Estimates for ideal, clean interfaces

Crystal & Theory & Remark & Work of separation [J/m²] \\
\hline
P$\bar{3}$m1 Er$_2$O$_2$Se (01$\bar{1}$1) on an I$\bar{4}$2d AgGaTe$_2$ (110) substrate & surrogate r2SCAN+rVV10 & - & 0.6 \\
P3$_1$21 IrGe$_4$ (10$\bar{1}$0) on a Pmc2$_1$ AlGaN$_2$ (010) [wurtzite (10-10)] substrate & surrogate r2SCAN+rVV10 & this method failed a lab check: work of separation & 1.8 \\
Cmcm ZrGe$_2$ (021) on a Pnma Ni$_2$Si (101) substrate & surrogate r2SCAN+rVV10 & - & 2.7 \\
C2/m Ni$_3$Sn$_4$ (001) on a P$\bar{3}$m1 PtSe$_2$ (0001) substrate & surrogate r2SCAN+rVV10 & - & 0.8 \\
P6$_3$/mmc Mg (0001) on a Pnma GdGaO$_3$ (001) substrate & surrogate r2SCAN+rVV10 & this method failed a lab check: work of separation & 1.4 \\
Fm$\bar{3}$m TiC (100) on a P6$_3$/mmc Ta$_3$AlC$_2$ (0001) substrate & surrogate r2SCAN+rVV10 & - & 4.3 \\
I4$_1$/amd Mo$_2$N (001) on a Fm$\bar{3}$m AgBr (100) substrate & surrogate r2SCAN+rVV10 & this method failed a lab check: work of separation & 1.4 \\
P21/c MoO2(10-1) on Pm-3n Cr3Si(111) & surrogate r2SCAN+rVV10 & - & 3.1 \\
I-42d CaGeN2(110) on P2/c LuTaO4(010) & surrogate r2SCAN+rVV10 & - & 1.3 \\
Pm$\bar{3}$m RuAl (111) on a Pm$\bar{3}$m FeCo (110) substrate & surrogate r2SCAN+rVV10 & - & 4.2 \\
I$\bar{4}$2m Cu$_2$CdSnTe$_4$ (101) on a Pnma K$_2$SO$_4$ (001) substrate & surrogate r2SCAN+rVV10 & - & 0.2 \\
Pm$\bar{3}$m YPd$_3$ (111) on an I4/mmm Ba$_3$In$_2$O$_6$ (001) substrate & surrogate r2SCAN+rVV10 & this method failed a lab check: work of separation & 1.4 \\
P2$_1$/c Co$_2$Al$_9$ (101) on a P$\bar{3}$m1 TiS$_2$ (0001) substrate & surrogate r2SCAN+rVV10 & this method failed a lab check: work of separation & 1.6 \\
Pnma PtSi (101) on a P4/mmm CoPt (100) substrate & surrogate r2SCAN+rVV10 & - & 3.8 \\
Pm$\bar{3}$m ScRh$_3$ (111) on a P6$_2$22 NbSi$_2$ (0001) substrate & surrogate r2SCAN+rVV10 & - & 4.8 \\
I4/mmm MoSi$_2$ (001) on an I$\bar{4}$2d CuInTe$_2$ (110) substrate & surrogate r2SCAN+rVV10 & this method failed a lab check: work of separation & 1.1 \\
Fm-3m NdTe(100) on I23 Bi12GeO20(100) & surrogate r2SCAN+rVV10 & this method failed a lab check: work of separation & 1.5 \\
Fm$\bar{3}$m ScB$_{12}$ (100) on a Fd$\bar{3}$m LaRh$_2$ (100) substrate & surrogate r2SCAN+rVV10 & - & 3.6 \\
Fm$\bar{3}$m Cu (111) on a P3$_1$21 BaZnO$_2$ (10$\bar{1}$0) substrate & surrogate r2SCAN+rVV10 & this method failed a lab check: work of separation & 1.3 \\
Pnnm Pd$_2$B (010) on a F$\bar{4}$3m ZnSe (110) substrate & surrogate r2SCAN+rVV10 & this method failed a lab check: work of separation & 1 \\
R$\bar{3}$m B$_6$O (10$\bar{1}$1) on a P6$_3$/mmc Na$_3$Sb (0001) substrate & surrogate r2SCAN+rVV10 & - & 1.7 \\
P63mc PbI2(0001) on P63/mmc SrAgP(10-10) & surrogate r2SCAN+rVV10 & - & 0.3 \\
Pnma NiSi(001) on P-3m1 PdTe2(0001) & surrogate r2SCAN+rVV10 & - & 1.4 \\
Al(001) on HfGeO4(112) (scheelite structure) & surrogate r2SCAN+rVV10 & this method failed a lab check: a work of adhesion's change between two substrates & 1.9 \\
Fm$\bar{3}$m CoSi$_2$ (111) on a Pnnm CuSe$_2$ (010) substrate & surrogate r2SCAN+rVV10 & - & 1.2 \\
Fm-3m Co2FeGa(100) on Im-3m Li(100) & surrogate r2SCAN+rVV10 & - & 2.4 \\
I4/mcm CoSn2(100) on Fd-3m YIr2(111) & surrogate r2SCAN+rVV10 & - & 3 \\
Hf(0001) on CaZrO3(001) (orthorhombic perovskite structure) & surrogate r2SCAN+rVV10 & this method failed a lab check: a work of adhesion's change between two substrates & 2.3 \\
Pnma Ca2GeO4(100) on P-3m1 La2O3(0001) & surrogate r2SCAN+rVV10 & - & 0.9 \\
Pbcn V$_2$C (110) on a Cmcm TaB (010) substrate & surrogate r2SCAN+rVV10 & - & 5.3 \\
Pbcn BiVO$_4$ (010) on a Fm$\bar{3}$m K$_2$Pt (110) substrate & surrogate r2SCAN+rVV10 & - & 0.8 \\
Os (0001) on top of calcium hexaboride-type YB$_6$ (111) & surrogate r2SCAN+rVV10 & this method has passed no lab check, and failed one on pairs that react & 3.5 \\